Estimates, from a fitted model

Columns: ML-estimated Poisson's ratio σ; ML-estimated Debye temperature θ_D [kelvin]; ML-estimated total thermal conductivity [W/(m K)]
Ba0.92Ni4Sb7.02Sn4.98 (space group Im-3), 0.27 267 14.8
TiNb4InN4, 0.27 482 12.0
Al0.8Co6.32W0.704Ru0.176, 0.29 448 16.9
K0.9Li0.1Br, 0.28 172 1.74
Ti0.64Hf0.36B2, 0.11 933 94
Cr4Te3, 0.29 226 1.86
TiCrON, 0.27 601 9.6
TaSiC, 0.21 533 26.7
TlBr3, 0.31 104 0.433
Er0.06Ho0.94Fe2Ge2, 0.29 337 6.1
Zn8As, 0.31 267 26.7
NbFeZr, 0.34 317 10.6
K4OsBr8, 0.31 129 0.60
Cs6Ca2Cl8O17, 0.30 186 0.82
BaNd2Al2Te7, 0.27 185 0.52
HfC0.7736N0.1934, 0.18 543 39.3
Nb0.6Sb0.4O0.99, 0.28 380 7.4
Ni3.04Al0.88Ta0.076C0.004, 0.30 460 21.4
Cr0.6Ni0.4B2, 0.22 878 25.1
NaSr2CoN2, 0.29 307 1.97
RuPt2, 0.30 356 86
O7Ru2Dy2, 0.31 468 3.86
Mo0.15Sb0.85Br3, 0.27 120 0.481
Na2P3H27O8, 0.29 324 1.63